Ge<sub>2</sub>BN<sub>6</sub> in C2/c by ML-HSE06 → estimated E<sub>gap</sub> 2.19 eV